Formula & Space group & Case & Functional & Remark & Result \\
\hline
two-layer AlPdTe$_{3}$ & - & - & ML-r²SCAN+rVV10 & this method failed a lab check & interlayer separation energy 0.369 J/m² \\
monoclinic ScGaAl$_{2}$O$_{6}$ & P2$_{1}$/m, No. 11 & - & ML-r²SCANh & - & enthalpy of formation -3.15 eV atom⁻¹ \\
orthorhombic CuTiPoSe & Cmc2$_{1}$, No. 36 & - & ML-HSE06 hybrid DFT & - & estimated electronic band gap 0.58 eV \\
monoclinic C$_{13}$H$_{23}$BrO & P2$_{1}$, No. 4 & - & ML-r2SCAN meta-GGA & - & estimated electronic band gap 4.79 eV \\
Ga$_{0.4375}$Al$_{0.5625}$As/GaAs heterojunction, coherently strained to (110)-oriented InP & - & - & ML-HSE06 + spin-orbit coupling & this method failed a lab check & valence band offset (Al$_{0.5625}$Ga$_{0.4375}$As relative to GaAs) -0.31 eV \\
La5AgZn4 & P4/mmm & - & ML-r2SCAN meta-GGA & - & estimated electronic band gap 0.00 eV \\
Ti$_{3}$AlC$_{2}$ (0001) [P6$_{3}$/mmc]/WN (10$\bar{1}$2) [P$\bar{6}$m2] junction & - & - & ML-r²SCAN+rVV10 & this method failed a lab check & work of interfacial separation 5.15 J/m² \\
tetragonal Ca$_{7}$AcZn$_{9}$Co$_{7}$Ni$_{8}$ & P4/mmm, No. 123 & - & ML-r2SCAN meta-GGA & - & Drude plasma frequency 2.63 eV \\
triclinic NaSCN·2H$_{2}$O & P$\bar{1}$, No. 2 & - & ML-r²SCAN+rVV10, averaged at 300 K & - & mean hole effective mass m$_{h}$* 6.7 m₀ \\
LaCu$_{2}$ on InP (110) & - & - & ML-r2SCAN meta-GGA & - & interfacial energy -1.40 J/m² \\
tetragonal BaCr$_{2}$As$_{2}$ & I4/mmm, No. 139 & As_Cr + Cr_As antisite pair, charge: 0 & ML-r2SCAN meta-GGA & - & antisite pair formation energy (nearby sites) 4.05 eV \\
LiPd (10$\bar{1}$0) [P$\bar{6}$m2]/B$_{6}$P (10$\bar{1}$1) [R$\bar{3}$m] junction & - & - & ML-r²SCAN+rVV10 & this method failed a lab check & work of interfacial separation 3.29 J/m² \\
Ag(111) on NaTaO3(001) (orthorhombic perovskite structure) & - & - & ML-r²SCAN+rVV10 & this method failed a lab check & work of separation (WoS) 0.59 J/m² \\
AlInSe2 & I-42d & Al migration by the interstitial mechanism, charge: 1, path: the easiest & ML-r²SCAN on a learned potential's paths & - & migration energy 0.72 eV \\
amorphous Ta47Y29Si24 oxynitride with 29% N & - & - & an ML model of a learned potential & - & density ρ 6.09 g/cc \\
single-layer WS$_{2}$/Ge$_{0.8}$Sr$_{0.2}$O$_{1.8}$ interface & - & - & ML-r²SCAN with hybrid band edges & a learned potential made the glass; this method failed a lab check & conduction-band offset ΔE$_{c}$ (barrier for electrons) 0.74 eV \\
PtCoO$_{2}$ (0001) [R$\bar{3}$m]/ThO$_{2}$ (111) [Fm$\bar{3}$m] junction & - & - & ML-r²SCAN+rVV10 & this method failed a lab check & work of interfacial separation 2.44 J/m² \\
tetragonal NaCaHgGeTe$_{4}$ & I$\bar{4}$, No. 82 & (123) face & ML-r2SCAN meta-GGA & - & surface energy γ 0.22 J/m² \\
tetragonal Cd$_{2}$GeSiN$_{4}$ & I$\bar{4}$, No. 82 & temperature: 300 & ML-r2SCAN meta-GGA & - & directionally averaged lattice thermal conductivity κ$_{l}$ at 300 K for a monoisotopic composition (Peierls–Boltzmann equation, r2SCAN) 25.5 W/m·K \\
HfSiO$_{4}$ with a crystalline WC overlayer, with 4.5 interfacial O atoms per nm² & - & - & ML-r2SCAN meta-GGA & a learned potential made the glass & unrelaxed interfacial separation energy per unit area 1.86 J/m² \\
cubic V$_{2}$MnSn & Fm$\bar{3}$m, No. 225 & Mn_Sn + Sn_Mn antisite pair, charge: 0 & ML-r2SCAN meta-GGA & - & antisite pair formation energy (nearby sites) 0.92 eV \\
tetragonal Zn$_{3}$BeS$_{4}$ & I$\bar{4}$2m, No. 121 & (001) face, from the bulk band edges & ML-HSE06 hybrid DFT & - & ionisation energy 6.29 eV \\
rhombohedral La$_{3}$Ni$_{2}$Rh$_{7}$ & R$\bar{3}$m, No. 166 & - & ML-r2SCAN meta-GGA & - & Drude plasma frequency 3.01 eV \\
Na$_{2}$PtO$_{2}$ (001) [Immm]/K$_{2}$Se (110) [Fm$\bar{3}$m] & - & - & ML-r²SCAN+rVV10 with HSE06 band edges & - & valence band offset (Na$_{2}$PtO$_{2}$ relative to K$_{2}$Se) 0.65 eV \\
Rh4Tl3 & P-3m1 & (11-20) surface & ML-RPBE & - & energy of adsorption of CO (GGA-RPBE) -1.97 eV \\
trigonal Eu$_{2}$GeI$_{6}$ & P$\bar{3}$1m, No. 162 & - & ML-r²SCAN+rVV10 & - & enthalpy of formation -1.35 eV atom⁻¹ \\
ScTaO4 & Pnc2 & Eu on the Sc site, in the growth that favours it most & ML-r²SCAN with HSE06 band edges & further charges may be stable & defect formation energy E^f for a mid-gap Fermi level 0.58 eV \\
rhombohedral In$_{3}$V$_{2}$F$_{9}$ & R$\bar{3}$c, No. 167 & - & ML-r²SCAN+U & - & CBM effective mass 40 m₀ \\
orthorhombic HfIn$_{5}$NiAuSe$_{11}$ & Pnma, No. 62 & - & ML-r²SCAN+rVV10 & - & estimated electronic band gap 0.41 eV \\
monoclinic Li$_{3}$MnNbO$_{6}$ & C2, No. 5 & (10$\bar{1}$) face & ML-r²SCAN+U & - & ionisation energy 6.09 eV \\
orthorhombic HfTaCP & Pnnm, No. 58 & - & ML-r2SCAN meta-GGA & - & bulk modulus B 223 GPa \\
InBi on α-Ga2O3(0001) & - & - & ML-r²SCAN with HSE06 band edges & this method failed a lab check & n-type SBH 1.61 eV \\